Surrogate-model predictions

At the ML-predicted r2SCAN+rVV10 level, AlB2-type YSi₂(101̄0) on top of Pd₂₀Te₇(011̄2) shows a work per unit area to separate the interface into two free surfaces of 2.9 J/m². At the ML-predicted r2SCAN+rVV10 level, CaMg₂As₂(0001) on top of cubic ZnS(110) shows a work per unit area to separate the interface into two free surfaces of 0.77 J/m². At the ML-predicted r2SCAN+rVV10 level, ThRh₃(110) on top of Ti₅Si₃(101̄0) shows a work per unit area to separate the interface into two free surfaces of 5.39 J/m². According to ML-predicted r2SCAN+rVV10, Ti₅Si₄(001) on top of NiSi(011) has a work per unit area to separate the interface into two free surfaces of 3.41 J/m².